Surrogate-model predictions

Within ML-r2SCAN, the Cl_N-V_N pair in TiN [Fm-3m] (rock-salt) is found to have a migration energy of 3.59 eV.
Vacancy-mediated Ru_N (V_N partner) in ZrN (rock-salt) was studied in estimated r2SCAN, where its activation energy for migration equals 3.95 eV.
Within estimated HSE06, As on the Al sublattice and the Sn-on-Al substitution on neighbouring sites in wurtzite AlN is found to have a binding energy (Fermi level at the valence band's top) of -1.06 eV.
Within surrogate HSE06, the Hf_Si-V_Si complex in β-Si3N4 [P63/m] is found to have a defect-pair binding energy for Hf_Si(0) + v_Si(-4) → Hf_Si–v_Si(-4) of 1.41 eV.
Within ML-predicted HSE06, hafnium replacing a zirconium atom beside silver on the zirconium site in monoclinic ZrO2 [P21/c] (remark: shallow levels aren't counted) is found to have a transition level for +1/0 relative to the VBM of 0.47 eV.
Se_As–V_As pair [-2] in AlAs (zinc-blende) was studied in ML-estimated r2SCAN, where its hopping barrier for long-range diffusion equals 2.94 eV.
Within ML-predicted HSE06, the Si_As-N_i complex in ZB GaAs is found to have a binding energy for Si_As(-1) + N_i(0) → Si_As–N_i(-1) of 0.4 eV.
Within ML-HSE06, C replacing an O atom paired with Ga in place of one Zn atom in wurtzite ZnO [P63mc] (remark: shallow levels aren't counted) is found to have a transition level above valence band (+1/0) of 1.21 eV.
The 1NN complex of In at a site normally held by Y with Sc substituting for Y in bixbyite Y2O3 was studied in ML-HSE06, where its reaction energy gain for In_Y(0) + Sc_Y(+1) → In_Y–Sc_Y(+1) equals 0.18 eV.
Within ML-predicted HSE06, magnesium on the silicon site paired with a vacancy on the silicon site in diamond cubic Si is found to have an energy gain upon Mg_Si(-1) + v_Si(0) → Mg_Si–v_Si(-1) of 2.47 eV.
Within ML-estimated HSE06, the nearest-neighbour pair of one Bi atom in place of a host C atom and a single Bi atom replacing Si in 4H-SiC (remark: shallow levels aren't counted) is found to have a depth of the 0/-1 level below the CBM of 0.24 eV.
Be-site Y with an adjacent Be vacancy [-1] in BeO (wurtzite) was studied in surrogate r2SCAN, where its diffusion barrier equals 2.48 eV.
Nb in place of one Ti atom beside B in place of one Ti atom in rutile TiO2 was studied in ML-HSE06 (remark: shallow levels aren't counted), where its CBM-referenced depth of ε(0/-1) equals 0.22 eV.
Within surrogate r2SCAN, Y migration by the interstitial mechanism in SnO [P4/nmm] (tetragonal, charge +3) is found to have an activation energy for migration of 1.02 eV.
Within ML-HSE06, Ta interstitial carrying total charge +3 in BAs [F-43m] (zinc-blende) is found to have a migration barrier of 2.26 eV.
A single As atom replacing O in the first coordination shell of N at a site normally held by O in alpha-Al2O3 [R-3c] was studied in ML-predicted HSE06, where its binding energy for all-neutral constituents equals 1.53 eV.